These calculated values have been blurred a little, so none is exact

Crystal & Symmetry & Case & Method & Remark & Result \\
\hline
o-HfO2 & Pca21 & single Sc atom replacing Hf adjacent to Sr at a site normally held by Hf & approximate HSE06 & - & complex binding energy, Sc_Hf(-1) + Sr_Hf(-2) → Sc_Hf–Sr_Hf(-3) 0.18 eV \\
4H-SiC & - & As-on-Si substitution next to one Cl atom in place of a host C atom & approximate HSE06 & As_Si–Cl_C(+4) may not be converged & pair binding energy (As_Si(+1) + Cl_C(+3) → As_Si–Cl_C(+4)) -1.65 eV \\
silicon & - & Pt_Si-Sb_Si complex & approximate HSE06 & - & equilibrium binding energy at mid-gap 0.74 eV \\
Hf0.5Zr0.5O2 in hafnia's polar orthorhombic form, with Hf and Zr in alternate (001) planes & - & Ga_Hf-Sc_Hf complex & approximate HSE06 & the host may rearrange around Ga_Hf–Sc_Hf(0) & complex binding energy for total charge 0 0.69 eV \\
monoclinic Ga2O3 & - & one Ti atom in place of a host Ga atom and Be at a site normally held by Ga side by side & approximate HSE06 & - & complex binding energy with E_F at mid-gap 0.84 eV \\
InGaZnO4 & P2/m & Sn_In-Zn_Ga pair, an ordered alloy & approximate HSE06 & - & charge-conserving binding energy for Sn_In(+1) + Zn_Ga(-1) → Sn_In–Zn_Ga(0) 0.09 eV \\
wurtzite GaN & P63mc & single F interstitial next to the Be-on-Ga substitution & approximate HSE06 & Be_Ga–F_i can rearrange into a lower defect; F_i can rearrange into a lower defect & association energy for Be_Ga(-1) + F_i(0) → Be_Ga–F_i(-1) 1.12 eV \\